Machine-learning estimates, not calculations

At the ML-r²SCAN+rVV10 level, Pm-3m YPd3(100) covered by C2 Ni5Ge3(100) shows a work of separation of 3.37 J/m².
At the ML-r²SCAN+rVV10 level, P63/mmc AuSn(10-11) on Fm-3m ScN(100) (remark: this method failed a lab check: work of separation) shows a work of separation of 1.15 J/m².
At the ML-r²SCAN+rVV10 level, Fd-3m C(111) covered by Pm-3m CsAu(110) shows a work of separation of 0.8 J/m².
At the ML-r²SCAN+rVV10 level, C2/m SrBi2O4(100) on I-42m Cu2ZnSiTe4(110) shows a work of separation of 0.45 J/m².
According to ML-r²SCAN+rVV10, P-6m2 WC(10-10) covered by P63/mmc AuSn(10-11) has a work of separation of 2.08 J/m².
At the ML-r²SCAN+rVV10 level, Pm-3m BaZrO3(100) on Fm-3m PbSe(100) shows a work of separation of 1.11 J/m².
At the ML-r²SCAN+rVV10 level, Cmc21 Ag2GeS3(010) covered by P-3m1 Co2AlSi2(0001) (remark: this method failed a lab check: work of separation) shows a work of separation of 1.36 J/m².
According to ML-r²SCAN+rVV10, F-43m AgI(111)A covered by Pnma Ca2Ge(001) has a work of separation of 1.26 J/m².
At the ML-r²SCAN+rVV10 level, Fe(110) bonded to delafossite-structured PtCoO2(01−12) (remark: this method has passed no lab check, and failed one on pairs that react) shows a work of separation of 3.41 J/m².
According to ML-r²SCAN+rVV10, Pm-3m TiRu(100) covered by Fm-3m Ir(100) has a work of separation of 6.57 J/m².
According to ML-r²SCAN+rVV10, Pm-3n V3Sn(100) covered by Pbam Ru5Si3(010) has a work of separation of 4.24 J/m².
According to ML-r²SCAN+rVV10, Fm-3m Pd(110) on I4/mmm SnF4(001) (remark: this method failed a lab check: work of separation) has a work of separation of 0.53 J/m².